Compound, Theory, Remark, Result
Cr3Hf electrode on amorphous ZrO2, ML-r²SCAN, a learned potential made the glass, unrelaxed W_sep 3.7 J/m2
Ta2Ni on a CdSe (000-1) substrate, ML-r²SCAN, -, interface energy per unit area 0.5 J/m2